Neural-network predictions for known or invented materials (not simulated directly):

amorphous Li41Ti23Se19Si17 oxide by ML-r2SCAN+rVV10 (remark: a learned potential made the glass) => ΔE_form -2.5 eV per atom
RhSn2/AlGaN2 (000-1) interface by ML-DFT-r2SCAN => interfacial energy 2.1 J/m2
Ba7SrCu4Br4O8 [C2/m] by ML-r2SCAN+rVV10 => estimated Eg 2.4 eV
CuPd (110) on a CaWO4 (001) (scheelite structure) substrate by ML-r2SCAN+rVV10 (remark: this method failed a lab check) => separation work 0.7 J/m2
Ti4SnGe3Te2Se2 [P1, no. 1] by ML-DFT-r2SCAN => bulk modulus 71 GPa
Sn5Bi2S8 [P-3m1, no. 164], neutral V(S) center, at the S-rich extreme by ML-r2SCAN+rVV10 => E_form 1.6 eV
RuAl (110) on a Sr2TiO4 (001) (K2NiF4 structure) substrate by ML-r2SCAN+rVV10 (remark: this method failed a lab check) => separation work 1.1 J/m2
fcc Ag (111) deposited on hexagonal Li3P (0001) by ML-r2SCAN+rVV10 (remark: this method failed a lab check) => ideal work of separation (W_sep) 0.9 J/m2